ML-r2SCAN+U shifted to the HSE06 gap gives NiPd2Br8 (space group C2/m) a n(589 nm) of 3.2.
ML-r2SCAN+rVV10 shifted to the HSE06 gap gives monoclinic Ag1 Be1 Cl4 Na1 (space group P21/m, no. 11) a n(589 nm) of 1.8.
ML-r2SCAN shifted to the HSE06 gap gives monoclinic Ac1 O3 Pd1 Rb1 (space group C2/m, no. 12) a n(589 nm) of 2.3.
ML-r2SCAN+rVV10 shifted to the HSE06 gap predicts that C11H10Cl2ZnIN2O2 (space group P-1) has a n(589 nm) of 1.9.
ML-r2SCAN shifted to the HSE06 gap predicts that monoclinic C1 Ca4 O9 Tl2 (space group C2/m, no. 12) has a n(589 nm) of 2.0.
ML-r2SCAN+rVV10 shifted to the HSE06 gap predicts that triclinic Ag1 B2 Sc3 Se11 Si1 Zn1 (space group P1, no. 1) has a n(589 nm) of 3.1.
ML-r2SCAN+rVV10 shifted to the HSE06 gap predicts that monoclinic C5H3ClO2 (space group P21/c, no. 14) has a n(589 nm) of 1.9.
ML-r2SCAN+rVV10 shifted to the HSE06 gap gives rhombohedral Br12 Mn1 Sc7 (space group R-3, no. 148) a n(589 nm) of 2.2.
ML-r2SCAN shifted to the HSE06 gap + spin-orbit coupling gives SrSn2Br6 (space group R-3m) a n(589 nm) of 2.3.
ML-r2SCAN shifted to the HSE06 gap gives monoclinic Na1 P3 S12 Sn2 (space group C2/c, no. 15) a n(589 nm) of 2.5.
ML-r2SCAN+rVV10 shifted to the HSE06 gap gives AuSbS3 (space group P21/c) a n(589 nm) of 3.7.
ML-r2SCAN shifted to the HSE06 gap gives Cs4SrF10 (space group C2/m) a n(589 nm) of 1.6.
ML-r2SCAN+rVV10 shifted to the HSE06 gap predicts that orthorhombic Ca2 Pb1 Te3 (space group Immm, no. 71) has a n(589 nm) of 3.7.
ML-r2SCAN+rVV10 shifted to the HSE06 gap gives monoclinic Ga2 Po5 (space group Cc, no. 9) a n(589 nm) of 4.8.
ML-r2SCAN+U shifted to the HSE06 gap gives monoclinic Co1 O8 P2 Si1 (space group P21/m, no. 11) a n(589 nm) of 1.7.
ML-r2SCAN shifted to the HSE06 gap gives monoclinic Cd2 F13 K1 Rh2 Tl2 (space group P21, no. 4) a n(589 nm) of 1.7.
ML-r2SCAN+U shifted to the HSE06 gap predicts that trigonal Co1 O2 Zn1 (space group P3m1, no. 156) has a n(589 nm) of 2.1.
ML-r2SCAN shifted to the HSE06 gap + spin-orbit coupling predicts that monoclinic Cs2 F6 Ir1 K1 (space group C2/m, no. 12) has a n(589 nm) of 1.6.
ML-r2SCAN shifted to the HSE06 gap predicts that orthorhombic Am1 F8 Na2 Ru1 (space group Cmmm, no. 65) has a n(589 nm) of 1.6.
ML-r2SCAN shifted to the HSE06 gap predicts that rhombohedral H6 Os1 Th1 (space group R-3m, no. 166) has a n(589 nm) of 2.8.
ML-r2SCAN+rVV10 shifted to the HSE06 gap gives orthorhombic C13H8Cl2O (space group Ccc2, no. 37) a n(589 nm) of 1.9.
ML-r2SCAN+rVV10 shifted to the HSE06 gap predicts that triclinic H14 N4 Se4 Si22 (space group P-1, no. 2) has a n(589 nm) of 2.8.
ML-r2SCAN shifted to the HSE06 gap gives AlF3 (space group Pm-3m) a n(589 nm) of 1.34.
ML-r2SCAN+rVV10 shifted to the HSE06 gap gives monoclinic Cl6 Ga1 U1 (space group C2/m, no. 12) a n(589 nm) of 2.2.
ML-r2SCAN+rVV10 shifted to the HSE06 gap predicts that hexagonal ordered Fr2Rb0.5Na0.5Bi (space group P-6m2, no. 187) has a n(589 nm) of 2.5.
ML-r2SCAN shifted to the HSE06 gap predicts that orthorhombic Bi3 Cl2 K1 O4 (space group Amm2, no. 38) has a n(589 nm) of 2.2.
ML-r2SCAN+U shifted to the HSE06 gap gives cubic B6 Mn4 O12 Po1 (space group I-43m, no. 217) a n(589 nm) of 2.0.
ML-r2SCAN+U shifted to the HSE06 gap gives monoclinic Fe8 Mn1 O13 Zn2 (space group C2/c, no. 15) a n(589 nm) of 2.3.
ML-r2SCAN shifted to the HSE06 gap predicts that tetragonal Au6 Gd2 La3 O16 Y1 (space group I41/a, no. 88) has a n(589 nm) of 2.6.
ML-r2SCAN shifted to the HSE06 gap gives monoclinic H8 K1 La1 N4 (space group C2/c, no. 15) a n(589 nm) of 1.7.
ML-r2SCAN+rVV10 shifted to the HSE06 gap predicts that K3AlP2 (space group P21/c) has a n(589 nm) of 2.6.
ML-r2SCAN+U+rVV10 shifted to the HSE06 gap predicts that SrMnCl2At (space group Cmcm) has a n(589 nm) of 2.0.